Estimates, from a fitted model

As for HgKAs2P3Se9, its ML-estimated average volume per atom is 27 Å³.